- monoclinic Ca$_3$V$_2$O$_8$(100) on rhombohedral BiAlO$_3$(11$\bar{2}$0): ML-r2SCAN+rVV10 with HSE06 band edges valence offset (film less substrate) -0.76 eV
- anti-Ruddlesden-Popper Ca$_4$P$_2$O(001) on stannite Cu$_2$CdSnTe$_4$(001): ML-r2SCAN+rVV10 with HSE06 band edges valence offset (film less substrate) -0.32 eV
- R32 Ga7Te10(01-12) on I4/mmm Ba2ZrO4(001): ML-r2SCAN+rVV10 with HSE06 band edges valence offset (film less substrate) 1.74 eV
- tetragonal AlInAs$_2$(100) [zincblende (110)] on hexagonal CdO(11$\bar{2}$0): ML-r2SCAN+rVV10 with HSE06 band edges valence offset (film less substrate) 1.51 eV